Approximate values from a learned model for known or invented materials

- La4U3Si4O17 (C2/m): ML-r2SCAN meta-GGA m$_e$* 5.4 m0
- Ta6NiGe (P-6m2): ML-r2SCAN meta-GGA formation energy per atom -0.12 eV per atom
- Sr (P6$_3$/mmc), single ruthenium impurity atom: ML-r2SCAN meta-GGA solution energy relative to the elemental solute 1.24 eV
- HfP2O7 (P21/c): ML-r2SCAN meta-GGA (remark: without LO-TO splitting) highest optical phonon frequency at Γ 1290 1/cm